# Output of a DFT surrogate for possibly hypothetical materials (not first-principles results)

Compound & Symmetry & System & Functional & Remark & Result \\
\hline
HfB2 on O-terminated diamond(001) & - & - & ML-DFT-r2SCAN & - & interface energy -3.6 J/m² \\
FrMn$_{2}$CuSCl$_{5}$ & P$\bar{1}$ & - & ML-DFT-HSE06 & - & predicted band gap 1.7 eV \\
Zr$_{12}$Sc$_{3}$PtC$_{4}$ & Cmmm & - & ML-DFT-r2SCAN & - & predicted band gap 0.0 eV \\
Si$_{21.7}$Al$_{9.8}$Sr$_{4.9}$B$_{4.5}$O$_{37.8}$N$_{21.3}$ glass & - & - & ML-r2SCAN+rVV10 & a learned potential made the glass & density 2.9 g/cm³ \\
PbPr2Se4 & I-42d, no. 122 & - & ML-GW (G0W0@r2SCAN) & 4f levels left out & predicted band gap 2.6 eV \\
MnPt$_{3}$ (111) & Pm$\bar{3}$m & - & ML-DFT-PBEsol & - & surface energy 2.0 J/m² \\
Bi$_{3}$InSn$_{2}$Se$_{8}$ & C2/m & substitutional antimony impurity at the tin site & ML-r2SCAN+rVV10 with HSE06 band edges & further charges may be stable & transition level above valence band (+1/0) 0.7 eV \\
TiN (100)/SrAs (10$\bar{1}$0) & - & - & ML-r2SCAN+rVV10 with HSE06 band edges & this method failed a lab check & electron barrier 0.0 eV \\
amorphous Nb31Al26Hf22Ta21 oxide & - & - & ML-DFT-r2SCAN & a learned potential made the glass & static dielectric constant 16 \\
Ta$_{15}$FeN$_{20}$ & Cm & - & ML-DFT (LDA) & - & shear modulus 168 GPa \\
Ga$_{2}$ZrO$_{5}$ (110) & Cmcm & - & an ML model of the study of adsorption in HSE06+D4 (starting from r2SCAN's structures) & - & adsorption energy of F by HSE06+D4 1.4 eV \\
CoSn$_{2}$Ge$_{2}$Pd$_{3}$ & Cmm2 & - & ML-DFT-PBEsol & - & phonon-limited resistivity at 300 K 22 μΩ cm \\